# Neural-network predictions

the tetragonal YSi₂(001)/cubic KCl(100) interface, fit 2 was studied in ML-r2SCAN+rVV10 (remark: this method failed a lab check), where its ideal work of separation equals 0.25 J/m2. Within ML-r2SCAN+rVV10 with HSE06 band edges, a film of cubic YP(100) on rhombohedral Ba₃W₂O₉(112̄3) (remark: this method failed a lab check) is found to have an n-type barrier height of 0.86 eV. intermetallic TiPtCu (#190) was studied in ML-r2SCAN, where its formation energy from the elements equals -0.67 eV/atom. Within ML-r2SCAN+rVV10, amorphous Zn71Se16In13 oxide (remark: a learned potential made the glass) is found to have a mass density of 5.58 g/cm3. Within ML-r2SCAN, the tantalum niobium selenide TaNb₃Se₆ (#182) is found to have a formation energy from the elements of -1.02 eV/atom. the cesium vanadium oxide CsV₄O₁₀ (#69) was studied in ML-r2SCAN, where its formation energy from the elements equals -2.55 eV/atom. the a-HfO₂/ReRh interface was studied in ML-r2SCAN (remark: a learned potential made the glass; this method failed a lab check), where its metal gate effective work function equals 4.45 eV. La₁₂Sc₆Bi₆C₄Se₅ (#139) was studied in ML-r2SCAN+rVV10, where its bulk modulus B equals 69 GPa.